Estimated by a model fitted to DFT

Formula  Functional  Remark  Work of separation [J/m²]
cubic TiN(100) on a rhombohedral LiRhO₂(101̄4) substrate  surrogate r²SCAN+rVV10  this method failed a lab check: work of separation  3.17
cubic RhSi(111) on a cubic CeO₂(111) substrate  surrogate r²SCAN+rVV10  this method failed a lab check: work of separation  1.9
hexagonal Hf₅Si₃(0001) on a fcc Rh(111) substrate  surrogate r²SCAN+rVV10  -  5.11
perovskite YScO₃(100) on a cubic BeSe(100) substrate  surrogate r²SCAN+rVV10  -  1.4
Pm-3m YZn(111) on Fm-3m YN(100)  surrogate r²SCAN+rVV10  this method failed a lab check: work of separation  1.68
tetragonal Mo₂B(211) on a half-Heusler LiAlSi(110) substrate  surrogate r²SCAN+rVV10  this method failed a lab check: work of separation  2.87
cubic LaMg(110) on a NiAs-type RhTe(101̄0) substrate  surrogate r²SCAN+rVV10  -  2.48
trigonal HfTe₂(0001) on a rhombohedral Ge₄As₂Te₇(0001) substrate  surrogate r²SCAN+rVV10  this method failed a lab check: work of separation  0.32
cubic LaSb(100) on a bcc V(110) substrate  surrogate r²SCAN+rVV10  -  2.24
hexagonal Ru₂B₃(101̄2) on a hexagonal Si₃N₄(112̄0) substrate  surrogate r²SCAN+rVV10  this method failed a lab check: work of separation  3.72
tetragonal HfH₂(112) on an orthorhombic KAuO₂(011) substrate  surrogate r²SCAN+rVV10  this method failed a lab check: work of separation  2.18
AgMg(110) on SrVO3(110) (cubic perovskite structure)  surrogate r²SCAN+rVV10  this method has passed no lab check, and failed one on pairs that react  1.23
cubic LaRh₂(110) on a hexagonal Ti₂AlC(0001) substrate  surrogate r²SCAN+rVV10  -  4.19
L21 Co₂FeAl(100) on a cubic ZnSe(100) substrate  surrogate r²SCAN+rVV10  this method failed a lab check: work of separation  2.04
rock salt-type ZrN(110)–Tl(0001) interface  surrogate r²SCAN+rVV10  this method has passed no lab check, and failed one on pairs that react  1.64
C15 MgCu₂(100) on a trigonal La₂O₂Se(0001) substrate  surrogate r²SCAN+rVV10  this method failed a lab check: work of separation  1.14
cubic CoSi₂(110) on a cubic SrTiO₃(100) substrate  surrogate r²SCAN+rVV10  this method failed a lab check: work of separation  1.19
Fm-3m AgBr(111) on Pm-3m CsCl(110)  surrogate r²SCAN+rVV10  -  0.43
fcc Pt(100) on a body-centered tetragonal In(110) substrate  surrogate r²SCAN+rVV10  -  3.83
cubic MgAg(100) on a cubic OsSi(100) substrate  surrogate r²SCAN+rVV10  this method failed a lab check: work of separation  3.28
I4/mcm Mo5Si3(110) on Pm-3m MgPd(100)  surrogate r²SCAN+rVV10  -  3.77
cubic AlAs(110) on an orthorhombic KNbO₃(010) substrate  surrogate r²SCAN+rVV10  -  1.43
tetragonal NbPd₃(001) on an orthorhombic ZrSi(010) substrate  surrogate r²SCAN+rVV10  -  4.73
Pnma Ir3Si4(100) on Fm-3m MgSe(100)  surrogate r²SCAN+rVV10  this method failed a lab check: work of separation  0.94
D03 LaMg₃(110) on a hexagonal Ti₂InN(0001) substrate  surrogate r²SCAN+rVV10  -  2.75
D03 Fe₃Si(110) on a cubic Rb₂Se(110) substrate  surrogate r²SCAN+rVV10  this method failed a lab check: work of separation  0.94
Pm-3m NbRh3(100) on R-3m Bi2GeTe4(0001)  surrogate r²SCAN+rVV10  this method failed a lab check: work of separation  2.29
Fm-3m Ag(111) on P63/mmc Nb2GaC(0001)  surrogate r²SCAN+rVV10  -  3.23
hexagonal AuSn(101̄0) on a monoclinic Ta₂Te₃(201̄) substrate  surrogate r²SCAN+rVV10  -  0.5
B-ended aluminium diboride-type NbB₂(0001)–Ca(001) interface  surrogate r²SCAN+rVV10  this method has passed no lab check, and failed one on pairs that react  3.08
monoclinic Pd₅B₂(201) on an orthorhombic TcP₃(100) substrate  surrogate r²SCAN+rVV10  this method failed a lab check: work of separation  2.39
antifluorite Na₂O(111) on an orthorhombic RbO(011) substrate  surrogate r²SCAN+rVV10  -  0.24